Rough figures, taken from calculations and perturbed at random

- monoclinic HfO2 [P21/c], Sc on Hf's site next to W on Hf's site: approximate HSE06 (+1/0) level measured from the valence band maximum 2.92 eV